Within ML-hybrid DFT (HSE06), Er1 Mo2 Na1 O8 [I-4m2, No. 119] (remark: 4f levels left out) is found to have an estimated E<sub>g</sub> (with SOC) of 4.9 eV.